Likewise, KCS2 possesses an ML-estimated thermal conductivity of 0.0200 W/(cm K).
The tabulated ML-estimated atomic volume of Mn2HoReO6 is 11.76 Å³.
RT ML-estimated Debye temperature of LaCl3O12: 279 K
# ML-estimated bulk modulus of B3Rh2: 284 GPa
By comparison, the ML-estimated enthalpy of formation ΔH_f of Li2AlGa2H11 is -0.10 eV atom⁻¹.
Panel (b): Sr2YIrCl6, room-temperature ML-estimated Debye temperature 188 K.
The ML-estimated band gap E_g of PrN3O9 (P21/c) is close to 4.4 eV.
As a reference point, Bi2Se2I4BrCl9 has an ML-estimated band-gap energy of 1.34 eV.
The ML-estimated band gap of CsV3S2O12 (room temperature) is 2.32 eV.
As a reference point, Ca3CsBr2 has an ML-estimated Debye temperature Θ_D of 180 K.
Regarding AgGaGe5SeTe6, its ML-estimated thermal conductivity is 0.14 W/(m K).
<!-- RbAlH4 ML-estimated average atomic volume: 17.8 Å³ -->
The ML-estimated electrical resistivity of Hf4C5 has a value of 93 μΩ cm.
The ML-estimated θ_D of Gd3YGa2 is 274 K.
Na7NbN4 [P42/nmc] (room temperature) — ML-estimated lattice parameter: 7.90 Å
Key facts about Bi0.2TeAu0.8Br
• ML-estimated fundamental band gap: 1.00 eV